formula  space group  method  VBM depth below vacuum [eV]
Ag1 Sb1 Sr1(10-12) surface  P63/mmc  ML-DFT (r2SCAN)  3.56
ordered Ba0.5Sr0.5PoO3(021) surface  P21  ML-DFT (r2SCAN)  4.63